Machine-learning estimates for materials that may not exist (not first-principles results)

With ML-r²SCAN+U, we obtain for Sr6MnTm(AlO3)6 [P-1, no. 2] (absolute temperature 300 K) a wave-like tunneling share of κ_L in percent of 22.1.
With ML-r²SCAN, we obtain for a neutral Ba vacancy in BaGe(PO4)2 [C2/m] (Ba-rich) an energy of formation with atoms fixed at their unrelaxed positions of 12.6 eV.
With ML-r²SCAN, we obtain for Ag3Al3TiS8 (silver aluminum titanium sulfide) [Cm, no. 8] a predicted direct band gap deformation potential ∂E_g,dir/∂ln V of 0.74 eV.
Calculations on (H3O)SrCl3 [Pnma, no. 62] with ML-r²SCAN+rVV10 shifted to the HSE06 gap yield an optical absorption edge at 1 μm⁻¹ (direct transitions only) of 6.84 eV.